These calculated values have been blurred a little, so none is exact

approximate HSE06 predicts that a Ba$_{\mathrm{Hf}}$-F$_{\mathrm{O}}$ pair in baddeleyite-type HfO$_{2}$ has a complex binding energy (isolated defects minus complex) for Ba$_{\mathrm{Hf}}$ (q = -2) + F$_{\mathrm{O}}$ (q = +1) -> (Ba$_{\mathrm{Hf}}$-F$_{\mathrm{O}}$) (q = -1) of 0.88 eV.
approximate HSE06 gives a Si$_{\mathrm{C}}$-O$_{\mathrm{i}}$ pair in 4H-SiC a complex binding energy (isolated defects minus complex) for Fermi energy at the conduction band edge of 0.25 eV.